{"formula": "orthorhombic ScAlO₃(110) deposited on TiO₂(110) (P4₂/mnm)", "xc": "ML-r2SCAN+rVV10", "remark": "this method failed a lab check", "ideal work of separation (W_sep) [J/m^2]": 1.41}
{"formula": "R-3m PdCoO2(01-12) on Cmc21 SrBi2Ta2O9(100), fit 2", "xc": "ML-r2SCAN+rVV10", "remark": "this method failed a lab check", "ideal work of separation (W_sep) [J/m^2]": 1.26}
{"formula": "Fm-3m Al(110) on P213 PtAl(110)", "xc": "ML-r2SCAN+rVV10", "remark": "this method failed a lab check", "ideal work of separation (W_sep) [J/m^2]": 3.12}
{"formula": "monoclinic NbSe₃(001) deposited on hexagonal ZnS(10-10) [4H polytype]", "xc": "ML-r2SCAN+rVV10", "remark": "this method failed a lab check", "ideal work of separation (W_sep) [J/m^2]": 0.37}
{"formula": "Pnma BaI2(001) on Cmc21 WP2(111), fit 2", "xc": "ML-r2SCAN+rVV10", "remark": "this method failed a lab check", "ideal work of separation (W_sep) [J/m^2]": 0.55}
{"formula": "hexagonal Ti(0001) deposited on cubic TbHg(110)", "xc": "ML-r2SCAN+rVV10", "remark": "this method failed a lab check", "ideal work of separation (W_sep) [J/m^2]": 2.98}
{"formula": "monoclinic CoGe(001) deposited on tetragonal InGaAs₂(112) [zincblende (110)], lattice match 3", "xc": "ML-r2SCAN+rVV10", "remark": "this method failed a lab check", "ideal work of separation (W_sep) [J/m^2]": 2.18}
{"formula": "hexagonal MoS₂(0001) deposited on monoclinic HfZrO₄(001) [ferroelectric hafnia (100)]", "xc": "ML-r2SCAN+rVV10", "remark": "this method failed a lab check", "ideal work of separation (W_sep) [J/m^2]": 0.38}
{"formula": "bcc Mo(110) deposited on cubic C(111)", "xc": "ML-r2SCAN+rVV10", "remark": "this method failed a lab check", "ideal work of separation (W_sep) [J/m^2]": 6.54}
{"formula": "rhombohedral Cs₂O(10-14) deposited on tetragonal HfO₂(100), lattice match 2", "xc": "ML-r2SCAN+rVV10", "remark": "this method failed a lab check", "ideal work of separation (W_sep) [J/m^2]": 1.40}
{"formula": "tetragonal PbClF(001) deposited on tetragonal Bi₂O₂Se(101), lattice match 2", "xc": "ML-r2SCAN+rVV10", "remark": "this method failed a lab check", "ideal work of separation (W_sep) [J/m^2]": 0.26}
{"formula": "hexagonal Nb₂AlC(0001) deposited on TiO₂(112) (I4₁/amd)", "xc": "ML-r2SCAN+rVV10", "remark": "this method failed a lab check", "ideal work of separation (W_sep) [J/m^2]": 2.67}
{"formula": "tetragonal AgInSe₂(110) deposited on Sr₂SiO₄(100) (Pnma)", "xc": "ML-r2SCAN+rVV10", "remark": "this method failed a lab check", "ideal work of separation (W_sep) [J/m^2]": 0.74}
{"formula": "cubic TiN(100) deposited on hexagonal MoS₂(0001)", "xc": "ML-r2SCAN+rVV10", "remark": "this method failed a lab check", "ideal work of separation (W_sep) [J/m^2]": 0.80}
{"formula": "fcc Rh(100) deposited on tetragonal TaP(001)", "xc": "ML-r2SCAN+rVV10", "remark": "this method failed a lab check", "ideal work of separation (W_sep) [J/m^2]": 6.23}
{"formula": "cubic C(100) deposited on rhombohedral LaCuO₂(01-12)", "xc": "ML-r2SCAN+rVV10", "remark": "this method failed a lab check", "ideal work of separation (W_sep) [J/m^2]": 2.01}